A fitted model's guesses for known or invented materials (not simulated directly).

Calculations on antisite Zn on the Se sublattice in Be<sub>4</sub>ZnCdSe<sub>6</sub> (Cc) with ML-r2SCAN+rVV10 with HSE06 band edges (remark: further charges may be stable) yield a transition level above valence band (0/-1) of 2.50 eV.
With ML-HSE06, we obtain for the Cs self-interstitial in CsSc<sub>5</sub>S<sub>8</sub> (C2/m) (remark: further charges may be stable) a transition level above valence band (0/-1) of 2.58 eV.